At the ML-r2SCAN+rVV10 with HSE06 band edges level, LiTaO$_{3}$(11−20) (lithium niobate type) covered by TiAl(101) shows a φ$_{Bn}$ of 0.9 eV. At the ML-r2SCAN+rVV10 level, Rh$_{3}$Bi$_{9}$SnSr$_{3}$ in I4/mmm shows a shear modulus of elasticity of 18 GPa. At the ML-r2SCAN+rVV10 level, R-3 BiI3(0001) on P63/mmc Li3P(10-10), fit 2 (remark: this method failed a lab check) shows a work of separation W$_{sep}$ of 0.3 J m-2. At the ML-r2SCAN+rVV10 level, Sn(101)/1L-PtSe$_{2}$ shows an unrelaxed work of separation W$_{sep}$ of 0.5 J m-2. At the ML-r2SCAN+rVV10 level, W3MoS8 in P-6m2 shows a mean linear CTE at 300 K of 7 10⁻⁶/K. According to ML-r2SCAN+rVV10 with HSE06 band edges, cubic NaBr(100) covered by hexagonal Hf(0001) (remark: this method failed a lab check) has a φ$_{Bn}$ of 0.9 eV. At the ML-r²SCAN level, Nb$_{2}$Ti$_{2}$Zr in P2/c shows a bulk elastic modulus of 121 GPa. At the ML-r2SCAN+rVV10 level, C2Br7O8P2Yb in P-1 shows a ΔE$_{f}$ of -1.4 eV/atom. At the ML-r2SCAN+rVV10 level, Al$_{2}$LuCsSb$_{2}$Te$_{2}$ in P-3m1 shows a predicted E$_{gap}$ of 0.8 eV. According to ML-r²SCAN, Ta$_{11}$Er$_{3}$Si$_{6}$B$_{12}$ in P6$_{3}$/mmc (remark: 4f levels left out) has a predicted E$_{gap}$ of 0.0 eV. According to ML-r2SCAN with HSE06 band edges, O replacing N (ON) in NbMg$_{2}$N$_{3}$ in C2/c (remark: further charges may be stable) has a charge-state transition level (+/0) referenced to the VBM of 2.2 eV. At the ML-r²SCAN level, GaPd$_{7}$As$_{2}$Se$_{2}$ in I4/mmm shows a bare plasma frequency ω$_{pl}$ of 4.3 eV.